Estimates, from a fitted model

For each compound: ML-estimated E_g [eV]; ML-estimated Young's modulus [GPa]; ML-estimated formation enthalpy [eV/atom]
K₂Ge₀.₉Si₀.₁Se₃ = 2.23 20.6 -1.01
Rb₃Ca₃Tb₄P₃O₁₈ = 6.07 125 -3.28
BaWON₂ = 1.80 115 -1.49
Tl₀.₈Al₀.₄₄Ge₀.₅₆Se₂ = 1.76 27.6 -0.59
NiC2S2N0.5O1.5 = 2.46 35.8 -0.43
KInGe2Te6 = 1.03 25.1 -0.39
Na9GdTe6 = 2.26 29.9 -1.15
In₅C₃N = 0.89 134 0.38
BaCeS3 = 2.16 63 -2.29
BaTm₀.₃Lu₁.₇S₄ = 2.71 88 -2.37
Mn₁.₀₇Ga₁.₉₄S₂.₄Se₁.₆ = 2.98 57 -0.91
TiCu₂Se₄ = 0.36 47.7 -0.65
MgNaLa₅O₉ = 4.97 154 -3.45
GaNbS₄ = 1.95 50 -0.95
CsGa₀.₉₅Cr₀.₀₅S₃ (space group P2₁/c) = 2.29 24.0 -1.03
Ba₂Sr(BO₂)₆ = 6.06 56 -2.96
BaHF₀.₀₁Cl₀.₉₉ = 4.60 47.9 -1.88
Cs₂TiSeO₆ = 3.65 52 -2.06
MgAg₂GeSe₄ = 1.85 40.1 -0.54
PrGaO2 = 2.07 115 -2.69
TiRbSe2 = 0.89 62 -1.42
LiSb₀.₆Ta₀.₄O₃ = 4.21 198 -2.33
TaRuO4 = 1.08 251 -2.19
NaScZnTe₃ = 1.12 39.4 -1.05
Mo₀.₉₄Nb₀.₀₆S₂ = 1.82 95 -0.99
MgSi₀.₉Ge₀.₁Se₃ = 2.48 52 -0.94
AgHgAs₀.₈Sb₀.₂S₃ = 1.94 35.2 -0.20
Ga₁.₉₄Cr₀.₀₆O₃ = 4.58 219 -2.26
Ir₁.₂Fe₀.₈O₃ (space group Ia-3) = 1.34 181 -1.13
SnCs₂Br₀.₄₃Cl₅.₅₇ = 4.26 14.1 -1.78
CsSnBr₀.₇₄Cl₂.₂₆ = 2.48 25.1 -1.56
RbYHgSe3 = 2.44 42.7 -1.39